Machine-learning estimates, not calculations

hexagonal BN, first-neighbour pair formed by substitutional Li on the B site and Li on the B sublattice by ML-estimated HSE06 (remark: shallow levels aren't counted) => transition level for -2/-3 relative to the VBM 4.05 eV
4H-SiC, Mg_C-P_Si pair by ML-estimated HSE06 (remark: shallow levels aren't counted) => E(+2/+1) − E_VBM 0.42 eV
hexagonal La2O3 (P-3m1), C_La-Li_La pair by ML-estimated HSE06 (remark: shallow levels aren't counted) => ε(-3/-5) referenced to the valence band edge 4.3 eV
monoclinic HfO2 (P21/c), Ta on Hf's site next to W on Hf's site by surrogate HSE06 (remark: shallow levels aren't counted) => transition level above valence band (0/-1) 4.85 eV
rutile SnO2 (P42/mnm), C at an O site paired with Ta replacing a Sn atom by estimated HSE06 (remark: shallow levels aren't counted) => transition level above valence band (+3/0) 2.14 eV
wurtzite AlN (P63mc), Si on N's site next to Sn on Al's site by ML-predicted HSE06 (remark: shallow levels aren't counted) => transition level above valence band (+1/0) 1.77 eV
fluorite CeO2, Se_O-Zn_Ce complex by ML-HSE06 (remark: shallow levels aren't counted) => 0/-2 thermodynamic level (from VBM) 1.82 eV
fluorite CaF2, nearest-neighbor pair of an O interstitial and P substituting for F by estimated HSE06 (remark: shallow levels aren't counted) => ε(+1/0) − E_V 3.93 eV
silicon, nearest-neighbor pair of a Cr atom at an interstitial site and Ag at a Si site by estimated HSE06 (remark: shallow levels aren't counted) => transition level above valence band (+1/0) 0.41 eV
monoclinic ZrO2, one Re atom in place of a host Zr atom with substitutional Y on the Zr site as its nearest neighbour by ML-predicted HSE06 (remark: shallow levels aren't counted) => transition level above valence band (0/-1) 3.9 eV
theta-Al2O3 (C2/m), Ca on Al's site next to interstitial N by ML-HSE06 (remark: shallow levels aren't counted) => position of the +1/0 level above the VBM 1.31 eV
HfZrO4 (Pc), Ta at a site normally held by Zr and Ag on the Zr sublattice side by side, an ordered alloy by ML-predicted HSE06 (remark: shallow levels aren't counted) => transition level above valence band (0/-1) 1.41 eV